Estimates, from a fitted model

Columns: ML-estimated cell parameter a [Å]; ML-estimated melting point T_m [K]; ML-estimated energy of formation [eV/atom]; ML-estimated thermal conductivity [W/(m K)]
PrHO (Fm-3m, #225) 5.633 1900 -2.40 3.22
Hg$_{3}$RuS$_{4}$Br (P6$_{3}$mc, #186) 8.30 950 -0.37 0.62
barium tin nitride (BaSnN$_{2}$) (R-3m, #166) 4.836 1600 -0.51 5.4
Ti-Li-Au compound TiLi$_{2}$Au (F-43m, #216) 6.73 1100 -0.30 26.2
Zr-Mg compound Zr$_{5}$Mg$_{3}$ (P6$_{3}$/mcm, #193) 6.81 1400 -0.07 12.1
Ba2Ti2Sb2OF2 (I4/mmm) 4.264 1600 -2.42 1.52
TbRh4Sb12 (Im-3) 9.13 1300 -0.46 3.20
PrPIrO (P4/nmm, #129) 4.033 1900 -2.09 6.5
scandium boride (ScB$_{6}$) (Pm-3m, #221) 3.966 2400 -0.40 51
V$_{4}$CN$_{2.25}$O$_{0.75}$ (Fm-3m, #225) 4.761 2400 -1.14 17.5
SiCdNi (P-62m, #189) 6.40 1100 -0.25 33.3
potassium sodium indium fluoride (K$_{2}$NaInF$_{6}$) (R-3m, #166) 7.72 1300 -2.99 2.43
YB$_{2}$Pd$_{2}$O (I4/mmm, #139) 5.430 1800 -1.21 13.9
K-Tl compound KTl (Fd-3m, #227) 8.82 660 -0.22 4.62
indium nickel antimonide (InNiSb) (F-43m, #216) 6.39 1200 -0.26 38.7
NbZnAsF (P4/nmm, #129) 3.722 1300 -1.32 3.64
SmSr$_{3}$Mn$_{3}$Sb$_{3}$O$_{15}$ (P6$_{3}$/m, #176) 8.42 1800 -2.49 2.17
strontium manganese nitride (SrMn$_{2}$N$_{2}$) (P-3m1, #164) 3.566 1700 -0.69 6.2
praseodymium magnesium oxide (PrMg$_{2}$O$_{9}$) (P4/nmm, #129) 7.10 1200 -1.84 2.81
hafnium iridium nitride (Hf$_{4}$Ir$_{2}$N) (Fd-3m, #227) 11.63 2500 -1.13 4.27
Sc-Er-Sn-Pt compound Sc$_{0.94}$Er$_{0.06}$SnPt$_{2}$ (Fm-3m, #225) 6.44 1900 -0.97 13.3
potassium tin fluoride (K$_{2}$SnF$_{6}$) (Fm-3m, #225) 6.77 990 -2.97 2.55
Zr$_{3}$Na$_{2}$OF$_{12}$ (R-3m, #166) 6.55 1100 -3.83 1.91
CsEuTaAgO$_{5}$ (P4/nmm, #129) 5.098 1600 -2.62 2.17
K(AlBr)$_{2}$ (P-3m1, #164) 4.923 810 -1.13 1.73
potassium iron molybdenum sulfide (KFeMo$_{2}$S$_{8}$) (P-3m1, #164) 6.97 1000 -0.70 2.32
NaSr$_{0.97}$Ba$_{0.03}$Fe$_{2}$F$_{7}$ (Fd-3m, #227) 9.33 1200 -3.03 1.42
Ba$_{0.307}$La$_{0.173}$Eu$_{0.519}$Ti$_{1.01}$O$_{2.95}$ (Pm-3m, #221) 4.006 2100 -3.49 2.52
Ga-Eu compound Ga$_{0.04}$Eu$_{0.96}$ (Im-3m, #229) 6.85 1000 -0.11 1.14
Ta-W compound Ta$_{0.94}$W$_{0.06}$ (Im-3m, #229) 5.043 3200 -0.02 44.6
NdAl2IO4 (P4/mmm) 4.582 1900 -3.18 3.66
V$_{3}$SOs$_{3}$ (Fd-3m, #227) 11.01 1900 -0.40 4.69